Surrogate-model predictions

Compound & Method & Remark & Interfacial work of separation [J/m^2] \\
\hline
NdMg₂ (100)/MgO (100) stack & ML-r2SCAN+rVV10 & this method failed a lab check: work of separation & 0.9 \\
Cmcm NbB(010) on Pa-3 PdSb2(110) & ML-r2SCAN+rVV10 & - & 3.52 \\
Ag (100)/cubic CsPbBr₃ (100) stack & ML-r2SCAN+rVV10 & this method failed a lab check: work of separation & 0.65 \\
P4/nmm NdOCl(001) on Fm-3m PbS(100) & ML-r2SCAN+rVV10 & - & 0.53 \\
Rh (100)/Co₂AlSi₂ (0001) stack & ML-r2SCAN+rVV10 & - & 4.85 \\
cubic SrZrO₃ (110)/Ba₃Nb₂O₈ (01-12) stack & ML-r2SCAN+rVV10 & - & 1.24 \\
NbAs (001)/LiZnP (110) stack & ML-r2SCAN+rVV10 & this method failed a lab check: work of separation & 2.67 \\
Pm-3m BaMoO3(100) on Fm-3m Al(111) & ML-r2SCAN+rVV10 & - & 2.02 \\